Estimated by a model fitted to DFT

Calculations on Li at a site normally held by Ga immediately neighbouring Cl at a site normally held by N in wurtzite GaN with estimated HSE06 yield a fixed-charge binding energy (q = +1) of 2.12 eV.
Calculations on the complex formed by a Sb-on-Si substitution and interstitial vanadium in beta-trisilicon tetranitride with ML-predicted HSE06 hybrid DFT yield a binding energy (positive if they attract) (between neutral defects) of 2.61 eV.
Calculations on the O_i defect adjacent to S on the P sublattice in zinc-blende InP (F-43m) with ML-HSE06 yield an energy released by the reaction S_P(+1) + O_i(0) → S_P–O_i(+1) of 0.14 eV.
Calculations on one C atom in an interstitial position and a single O atom replacing Ge side by side in zinc-blende SiGe (an ordered alloy) with estimated HSE06 yield a binding energy (positive if they attract) (O_Ge(0) + C_i(-1) → O_Ge–C_i(-1)) of 2.59 eV.
Calculations on the nearest-neighbour pair of a single Ag atom replacing Zr and one Sc atom in place of a host Hf atom in HfZrO4 (Pc) (an ordered alloy) with ML-HSE06 yield a binding energy, neutral complex from neutral partners of 0.81 eV.
With ML-estimated HSE06, we obtain for the 1NN complex of Na on the Si sublattice with N at an interstitial site in silicon a binding energy with the Fermi level at the conduction band's bottom of 1.21 eV.
Calculations on S replacing a N atom paired with an extra, interstitial Co atom in BN (F-43m) with ML-HSE06 yield a binding energy associated with S_N(+1) + Co_i(-1) → S_N–Co_i(0) of 1.42 eV.
With surrogate HSE06, we obtain for a zirconium atom occupying a hafnium site paired with an iron atom at an interstitial site in monoclinic HfO2 (P21/c) a binding energy (positive if they attract) (Zr_Hf(0) + Fe_i(+1) → Zr_Hf–Fe_i(+1)) of 0.02 eV.
Calculations on the nearest-neighbour pair of one Cu atom in an interstitial position and the V_Ge defect in tetragonal GeO2 with estimated HSE06 yield a binding energy for v_Ge(0) + Cu_i(+2) → v_Ge–Cu_i(+2) of 2.19 eV.
Calculations on the Ti_Ca-Cu_i pair in fluorite CaF2 with ML-HSE06 yield a binding energy (positive if they attract) (Ti_Ca(0) + Cu_i(+1) → Ti_Ca–Cu_i(+1)) of 0.94 eV.
Calculations on a complex of Be replacing an Al atom and substitutional N on the O sublattice in α-Al2O3 with estimated HSE06 yield a binding energy (positive if they attract) (Fermi level at mid-gap) of -0.74 eV.
Calculations on a nearest-neighbor pair of a niobium atom occupying a molybdenum site and hafnium at a molybdenum site in bulk 2H-MoS2 with surrogate HSE06 yield a binding energy of the neutral pair of -0.04 eV.
With surrogate HSE06, we obtain for the nearest-neighbour configuration of Mg at a site normally held by Ga and a single F atom replacing As in zinc-blende GaAs (F-43m) a pair binding energy (F_As(0) + Mg_Ga(-1) → F_As–Mg_Ga(-1)) of 1.15 eV.
Calculations on the Ba_Sc-N_O complex in cubic Sc2O3 with ML-predicted HSE06 yield a binding energy (positive if they attract) (Ba_Sc(-1) + N_O(-1) → Ba_Sc–N_O(-2)) of -0.5 eV.
With ML-HSE06, we obtain for the nearest-neighbour pair of Ni at an interstitial site and a single N atom replacing Ge in diamond-cubic Ge a binding energy of the complex formed via N_Ge(-1) + Ni_i(0) → N_Ge–Ni_i(-1) of 0.79 eV.
Calculations on Be on C's site next to Br on C's site in C (Fd-3m) with ML-predicted HSE06 yield a binding energy of the pair in charge state -1 of 4.19 eV.